ML estimates for known or invented materials:

## Ba₂SbAlS₅ (No. 36)
ML-HSE06 results
reflectance below the gap: 0.171

## BiNiO3 (R3)
ML-r2SCAN results
reflectance below the gap: 0.231